Predictions of a model fitted to DFT for materials that may not exist (not calculations)

Calculations on the neutral V_Zn defect in lithium zinc zirconium sulfide LiZnZrS3 (Cmcm) (at the Zn-rich extreme) with ML-r²SCAN yield an E_f of 0.1 eV.

Calculations on the neutral V_Mg defect in corundum-type Mg4Nb2O9 (at the Mg-rich extreme) with ML-r²SCAN yield an E_f of 9.2 eV.

With ML-r²SCAN, we obtain for the neutral V_Sc defect in scandium nickel selenide Sc2NiSe (Cmcm) (at the Sc-rich extreme) an E_f of 2.2 eV.

With ML-r²SCAN, we obtain for a neutral Ru vacancy in Fe2Ru13 (P-1) (Ru-rich) an E_f of 2.1 eV.

Calculations on the neutral V_Hf defect in hafnium zirconium nitride HfZr5N5 (C2/m) (at the Hf-rich extreme) with ML-r²SCAN yield an E_f of 3.8 eV.

With ML-r²SCAN, we obtain for the neutral v_C defect in titanium vanadium molybdenum carbide Ti3V2Mo3C8 (P31m) (at the C-rich extreme) an E_f of -0.1 eV.

Calculations on the neutral V_Mn defect in intermetallic MnRh3Ga4 (P4/mmm) (at the Mn-rich extreme) with ML-r²SCAN yield an E_f of 0.2 eV.

With ML-r²SCAN, we obtain for a neutral N vacancy in Ba3SN (P4/mbm) (N-rich) an E_f of 1.7 eV.